Estimated by a model fitted to DFT

crystal; method; remark; ideal work of separation [J/m2]
R-3 Pd20Te7(01-12) on Pnma Pt3Ge2(001); ML-predicted r²SCAN+rVV10; -; 2.24
InSe(0001) (P6_3/mmc)/trigonal Ba3MgNb2O9(11-20) interface; ML-predicted r²SCAN+rVV10; -; 0.38
monoclinic Ta2Se3(10-1)/hexagonal Ru(0001) interface; ML-predicted r²SCAN+rVV10; -; 1.72
tetragonal CuInS2(101)/trigonal La2O2Se(01-11) interface; ML-predicted r²SCAN+rVV10; -; 0.57
Ce(001) on a MoSi2(110) (molybdenum disilicide type) substrate; ML-predicted r²SCAN+rVV10; this method has passed no lab check, and failed one on pairs that react; 2.93
Co(0001) on a V-terminated V2AlC(0001) (211 MAX type) substrate; ML-predicted r²SCAN+rVV10; this method has passed no lab check, and failed one on pairs that react; 5.19
cubic CaO(100)/orthorhombic SrCO3(101) interface; ML-predicted r²SCAN+rVV10; -; 0.59
hexagonal Ti3SiC2(0001)/6H SiC(0001)A interface; ML-predicted r²SCAN+rVV10; this method failed a lab check: work of separation; 5.2